Approximate values from a learned model for known or invented materials.

Crystal	Functional	Remark	Elastic modulus [GPa]
amorphous GeSbSe (atomic ratio Ge:Sb:Se = 25:47:28)	ML-r2SCAN+rVV10	a learned potential made the glass	31.7
amorphous Pb25.7In12.2Al7.2O54.9	ML-r2SCAN+rVV10	a learned potential made the glass	44.8
amorphous GeSbTeSe (atomic ratio Ge:Sb:Te:Se = 9:26:10:55)	ML-r2SCAN+rVV10	a learned potential made the glass	17.8
amorphous Hf20.9Ta7.8Mg5.1O66.3	ML-r2SCAN+rVV10	a learned potential made the glass	135
amorphous Ta25.4Al2.7La1.8O70.1	ML-r2SCAN+rVV10	a learned potential made the glass	90
amorphous Si18.8Al12.5P3.5O65.2	ML-r2SCAN+rVV10	a learned potential made the glass	75
amorphous Ti17.7Ta10.4Ba5.3O66.6	ML-r2SCAN+rVV10	a learned potential made the glass	90
amorphous Hf24.8Ba12.8O62.4	ML-r2SCAN+rVV10	a learned potential made the glass	84